Neural-network predictions for materials that may not exist (not simulated directly)

We ran ML-DFT (r2SCAN) on tetragonal Al2CoPd8 (space group I-4) and found that its unscreened plasma energy of free electrons is 3.54 eV. We ran ML-DFT (r2SCAN) on tetragonal IrBePtRh (space group P4mm) and found that its unscreened plasma energy of free electrons is 6.85 eV. We ran ML-r2SCAN+rVV10 on hexagonal LaGeBi2 (space group P6/mmm) and found that its unscreened plasma energy of free electrons is 5.47 eV. When cubic Cu7Sn (space group Fm-3m) is calculated with ML-DFT (r2SCAN), the unscreened plasma energy of free electrons is 6.91 eV. We ran ML-DFT (r2SCAN) on hexagonal InSc4N2S (space group P-6m2) and found that its unscreened plasma energy of free electrons is 3.29 eV. We ran ML-DFT (r2SCAN) on Ti3CrC (space group P2/m) and found that its unscreened plasma energy of free electrons is 2.14 eV. We ran ML-DFT (r2SCAN) on Zr6Fe3Bi6O7 (space group Aem2) and found that its unscreened plasma energy of free electrons is 2.24 eV. When rhombohedral Sr4IrMn3 (space group R-3m) is calculated with ML-DFT (r2SCAN), the unscreened plasma energy of free electrons is 1.85 eV. When hexagonal Ba6Sr2Ca (space group P-6m2) is calculated with ML-DFT (r2SCAN), the unscreened plasma energy of free electrons is 1.42 eV. When trigonal Ti6In5B4Rh5 (space group P-3m1) is calculated with ML-DFT (r2SCAN), the unscreened plasma energy of free electrons is 2.65 eV. We ran ML-DFT (r2SCAN) on orthorhombic HfCoCuPt (space group Pmmm) and found that its unscreened plasma energy of free electrons is 2.66 eV. We ran ML-DFT (r2SCAN) on orthorhombic TiW3B4 (space group Pmm2) and found that its unscreened plasma energy of free electrons is 5.45 eV. When Mn2IrAl (space group Cmcm) is calculated with ML-DFT (r2SCAN), the unscreened plasma energy of free electrons is 3.15 eV. We ran ML-DFT (r2SCAN) on YCoP (space group P63/mmc) and found that its unscreened plasma energy of free electrons is 3.89 eV. We ran ML-DFT (r2SCAN) on tetragonal Ca2TiIn7 (space group P-4m2) and found that its unscreened plasma energy of free electrons is 3.52 eV. When cubic Nb2MoOs (space group Fm-3m) is calculated with ML-DFT (r2SCAN), the unscreened plasma energy of free electrons is 4.71 eV.